Values estimated by a neural network for known or invented materials (not simulated directly).

Formula, Symmetry, Case, Functional, Surface energy [J/m²]
Y5BiSb4, "R-3m, #166", (10-11) slab, ML-r2SCAN+rVV10, 1.24
MgBeBN, "P-3m1, #164", (10-12) slab, ML-r²SCAN, 1.66
NiPtBe2, "Fm-3m, #225", (331) slab, ML-r²SCAN, 2.13
Zr4GeP2, Cmcm, (130) surface, ML-GGA-PBEsol, 1.49
BSCl, "P321, #150", (0001) slab, ML-r2SCAN+rVV10, 0.11
Sr3Mo2O9, "P-1, #2", (121) slab, ML-r²SCAN, 0.51
LuAu, "Pm-3m, #221", (111) slab, ML-r2SCAN+rVV10, 1.50
PdPt3Al4, R3, (0001) surface, ML-r²SCAN, 1.70
Ge(BF4)2, "C2/m, #12", (112) slab, ML-r2SCAN+rVV10, 0.17
Ba5AgHSeF10, C2/c, (010) surface, ML-r²SCAN, 0.39
SrAu3, "Fm-3m, #225", (111) slab, ML-r²SCAN, 0.48
Lu3BiO6, "Ia-3, #206", (111) slab, ML-r2SCAN+U, 0.82
Tl2TeI4, "I4/mmm, #139", (001) slab, ML-r²SCAN, 0.08
Mg2Au3Zn4, C2/m, (110) surface, ML-r²SCAN, 0.93
YCuSnSe2S, "Cmcm, #63", (021) slab, ML-r²SCAN, 0.35
Rb3Al12Zn4W10, "I-4m2, #119", (001) slab, ML-r2SCAN+rVV10, 0.14
Cd3Al2Te6, R3, (11-20) surface, ML-r2SCAN+rVV10, 0.43
Ir3W2Al, "P-3m1, #164", (20-21) slab, ML-r²SCAN, 2.89
BaY2Te4, "Pnma, #62", (101) slab, ML-GGA-PBEsol, 0.57
Lu7Zr2Te2, "Imm2, #44", (013) slab, ML-r²SCAN, 1.04
Al4SbSiTe3, "P3m1, #156", (0001) slab, ML-r²SCAN, 0.03
SrIr2O7, Imma, (031) surface, ML-r²SCAN, 0.81
C12H5N5O2S6, "P-1, #2", (010) slab, ML-r²SCAN, 0.07
Cu8Cs4B4PTe15, "Cm, #8", (100) slab, ML-r²SCAN, 0.15